Estimated by a model fitted to DFT

According to ML-r2SCAN+rVV10, Nb₃Pt(110) on tantalum phosphide (103) has a work of separation of 3.97 J/m².

At the ML-r2SCAN+rVV10 level, lithium chloride (100) on cesium tellurium bromide (100) shows a work of separation of 0.16 J/m².

According to ML-r2SCAN+rVV10, rhenium(0001) on monoclinic hafnium oxide (101̄) (remark: this method failed a lab check: work of separation) has a work of separation of 1.77 J/m².

According to ML-r2SCAN+rVV10, tantalum diarsenide (101̄) on iron platinum (001) has a work of separation of 3.58 J/m².

According to ML-r2SCAN+rVV10, cobalt distannide (101) on vanadium aluminum carbide (101̄0) has a work of separation of 1.86 J/m².

According to ML-r2SCAN+rVV10, P63/mmc Sr(10-10) on P63/mmc Er(10-10) has a work of separation of 1.32 J/m².

At the ML-r2SCAN+rVV10 level, lanthanum oxychloride (001) covered by antimony(0001) (remark: this method failed a lab check: a work of adhesion's change between two substrates) shows a work of separation of 0.28 J/m².

At the ML-r2SCAN+rVV10 level, C2/c GdNbO4(110) on Fd-3m Si(111) shows a work of separation of 1.6 J/m².

According to ML-r2SCAN+rVV10, δ-NbN(100) on barium zinc oxysulfide (010) (remark: this method failed a lab check: work of separation) has a work of separation of 0.69 J/m².

According to ML-r2SCAN+rVV10, tantalum(100) on MgPSe₃(0001) (remark: this method failed a lab check: work of separation) has a work of separation of 3.6 J/m².

At the ML-r2SCAN+rVV10 level, iridium trifluoride (011̄2) on iron diphosphide (010) shows a work of separation of 2.45 J/m².

At the ML-r2SCAN+rVV10 level, Nb₃Si(100) on ditantalum nitride (101̄0) shows a work of separation of 5.09 J/m².

According to ML-r2SCAN+rVV10, titanium(0001) on titanium dioxide (100) (P4₂/mnm) (remark: this method failed a lab check: work of separation) has a work of separation of 3.63 J/m².

At the ML-r2SCAN+rVV10 level, Hf₂Ge(101) on magnesium germanium arsenide (110) (remark: this method failed a lab check: work of separation) shows a work of separation of 1.85 J/m².

At the ML-r2SCAN+rVV10 level, hexagonal gallium nitride (101̄0) on Cu₂CdSiS₄(110) shows a work of separation of 0.81 J/m².

At the ML-r2SCAN+rVV10 level, Fm-3m DyH2(111) on Fm-3m AgBr(110) (remark: this method failed a lab check: work of separation) shows a work of separation of 1.28 J/m².